Estimated by a model fitted to DFT

surrogate r2SCAN+rVV10 gives Fm-3m Co2FeAl(111) on Fm-3m K2SnCl6(111) (remark: this method failed a lab check: work of separation) a work of interfacial separation of 1.27 J/m2. surrogate r2SCAN+rVV10 predicts that I4/mmm MoSi₂(001)/Im3̄m W(110) has a work of interfacial separation of 4.71 J/m2. surrogate r2SCAN+rVV10 gives R3̄ SbI₃(0001)/F4̄3m ZnS(111)A a work of interfacial separation of 0.5 J/m2. surrogate r2SCAN+rVV10 gives I4/mcm W2B(101) on Pnma Ni2Si(101) a work of interfacial separation of 5.05 J/m2.